Predictions of a model fitted to DFT for materials that may not exist (not calculations)

formula; functional; remark; Schottky barrier height for electrons [eV]
Nb4AlC3(0001) [P63/mmc]/SnS2(0001) [P-3m1]; ML-r2SCAN+rVV10 with HSE06 band edges; this method failed a lab check; 0.7
Co2Si(001) [Pnma]/Bi2O2Se(101) [I4/mmm]; ML-r2SCAN+rVV10 with HSE06 band edges; this method failed a lab check; -0.5
NiAl(110) [Pm-3m]/Ag2CdSiSr4(110) [Pmn21]; ML-r2SCAN+rVV10 with HSE06 band edges; this method failed a lab check; 0.3
In(101) [I4/mmm]/MgSiAs2(110) [I-42d]; ML-r2SCAN+rVV10 with HSE06 band edges; this method failed a lab check; 0.8
C2/m TaAs2(100) on C2/c CaGa4O7(100); ML-r2SCAN+rVV10 with HSE06 band edges; this method failed a lab check; 1.3
Fm-3m Pt(110) on Pnma LaAsTe(101); ML-r2SCAN+rVV10 with HSE06 band edges; this method failed a lab check; 0.2
Bi(0001) [R-3m]/Sb2S3(101) [Pnma]; ML-r2SCAN+rVV10 with HSE06 band edges; this method failed a lab check; 0.2
SrSn(010) [Cmcm]/Y3TaO7(010) [C2221], coincidence cell 2; ML-r2SCAN+rVV10 with HSE06 band edges; this method failed a lab check; 0.5